Machine-learning estimates, not calculations

{"formula": "NiS(022̄1) deposited on Hf₅Ge₃(101̄0)", "xc": "ML-r2SCAN+rVV10", "work of separation (WoS) [J m⁻²]": 3.59}
{"formula": "Pm-3m ScPt(111) on F-43m ZnSe(110)", "xc": "ML-r2SCAN+rVV10", "remark": "this method failed a lab check: work of separation", "work of separation (WoS) [J m⁻²]": 1.4}
{"formula": "Fddd BaAu2P4(011) on P63/mmc WSe2(0001)", "xc": "ML-r2SCAN+rVV10", "work of separation (WoS) [J m⁻²]": 0.35}
{"formula": "MoGe₂(100) deposited on CaSO₄(001)", "xc": "ML-r2SCAN+rVV10", "remark": "this method failed a lab check: work of separation", "work of separation (WoS) [J m⁻²]": 0.23}
{"formula": "NiSi(001) deposited on TiSe₂(0001)", "xc": "ML-r2SCAN+rVV10", "work of separation (WoS) [J m⁻²]": 0.89}
{"formula": "V₂B₃(010) deposited on Cu₂CdGeTe₄(001)", "xc": "ML-r2SCAN+rVV10", "remark": "this method failed a lab check: work of separation", "work of separation (WoS) [J m⁻²]": 2.13}
{"formula": "Mg(101̄1) deposited on Na(100)", "xc": "ML-r2SCAN+rVV10", "work of separation (WoS) [J m⁻²]": 0.71}
{"formula": "K₂S(110) deposited on MoO₃(100)", "xc": "ML-r2SCAN+rVV10", "work of separation (WoS) [J m⁻²]": 0.51}
{"formula": "P63/mmc Ti3SiC2(0001) on Fm-3m Be2C(111)", "xc": "ML-r2SCAN+rVV10", "remark": "this method failed a lab check: work of separation", "work of separation (WoS) [J m⁻²]": 3.97}
{"formula": "NbB₂(101̄1) deposited on CoSi(111)", "xc": "ML-r2SCAN+rVV10", "work of separation (WoS) [J m⁻²]": 3.62}
{"formula": "PrPt₂(100) deposited on cubic La(100)", "xc": "ML-r2SCAN+rVV10", "work of separation (WoS) [J m⁻²]": 3.03}
{"formula": "Pm-3m Ba3SnO(100) on Amm2 BaTiO3(010)", "xc": "ML-r2SCAN+rVV10", "remark": "this method failed a lab check: work of separation", "work of separation (WoS) [J m⁻²]": 1.24}
{"formula": "PbS(100) deposited on AgIn₅Se₈(001)", "xc": "ML-r2SCAN+rVV10", "work of separation (WoS) [J m⁻²]": 0.43}
{"formula": "KNdTe₂(101̄4) deposited on SiC₂N₄(100)", "xc": "ML-r2SCAN+rVV10", "work of separation (WoS) [J m⁻²]": 0.66}
{"formula": "AcH₂(111) deposited on TbHg(100)", "xc": "ML-r2SCAN+rVV10", "work of separation (WoS) [J m⁻²]": 1.92}
{"formula": "LaRh₂(100) deposited on HfGe₂(001)", "xc": "ML-r2SCAN+rVV10", "work of separation (WoS) [J m⁻²]": 3.14}
{"formula": "FeRh(110) deposited on AlSb(110)", "xc": "ML-r2SCAN+rVV10", "remark": "this method failed a lab check: work of separation", "work of separation (WoS) [J m⁻²]": 2.14}
{"formula": "Al(111) deposited on monoclinic BiVO₄(111̄)", "xc": "ML-r2SCAN+rVV10", "remark": "this method failed a lab check: work of separation", "work of separation (WoS) [J m⁻²]": 1.18}
{"formula": "ZrPtGe(001) deposited on Fe(110)", "xc": "ML-r2SCAN+rVV10", "work of separation (WoS) [J m⁻²]": 3.73}
{"formula": "TiRu(100) deposited on SnSe(100) (Pnma)", "xc": "ML-r2SCAN+rVV10", "remark": "this method failed a lab check: work of separation", "work of separation (WoS) [J m⁻²]": 2.43}
{"formula": "Pd₇Se₄(110) deposited on Y₃Ge₄(001)", "xc": "ML-r2SCAN+rVV10", "work of separation (WoS) [J m⁻²]": 2.84}
{"formula": "YRh₂(111) deposited on AlGaN₂(010) [wurtzite (10-10)]", "xc": "ML-r2SCAN+rVV10", "remark": "this method failed a lab check: work of separation", "work of separation (WoS) [J m⁻²]": 2.54}
{"formula": "Nb₆C₅(021) deposited on CoPt(001)", "xc": "ML-r2SCAN+rVV10", "work of separation (WoS) [J m⁻²]": 3.69}
{"formula": "YPt₂(110) deposited on HfMo₂(100)", "xc": "ML-r2SCAN+rVV10", "work of separation (WoS) [J m⁻²]": 4.35}
{"formula": "P-3m1 SrMg2As2(10-11) on I41/amd ThCl4(101)", "xc": "ML-r2SCAN+rVV10", "work of separation (WoS) [J m⁻²]": 0.29}
{"formula": "Ti₅Si₃(101̄0) with a Pt(001) overlayer", "xc": "ML-r2SCAN+rVV10", "remark": "this method has passed no lab check, and failed one on pairs that react", "interfacial cleavage energy [J m⁻²]": 5.48}
{"formula": "PbO(001) with a TiN(001) overlayer", "xc": "ML-r2SCAN+rVV10", "remark": "this method failed a lab check: a work of adhesion's change between two substrates", "interfacial cleavage energy [J m⁻²]": 0.53}
{"formula": "MnAs(101̄1) deposited on Pb(100)", "xc": "ML-r2SCAN+rVV10", "work of separation (WoS) [J m⁻²]": 1.2}
{"formula": "TiSe(101̄0) deposited on SrNb₄O₆(001)", "xc": "ML-r2SCAN+rVV10", "work of separation (WoS) [J m⁻²]": 0.81}
{"formula": "ZrSi(111) with a Ni(111) overlayer", "xc": "ML-r2SCAN+rVV10", "remark": "this method has passed no lab check, and failed one on pairs that react", "interfacial cleavage energy [J m⁻²]": 3.78}
{"formula": "LaS(100) deposited on cubic C(100)", "xc": "ML-r2SCAN+rVV10", "remark": "this method failed a lab check: work of separation", "work of separation (WoS) [J m⁻²]": 3.01}
{"formula": "Zr₃Te(110) deposited on Nb₂GaC(0001)", "xc": "ML-r2SCAN+rVV10", "work of separation (WoS) [J m⁻²]": 4.34}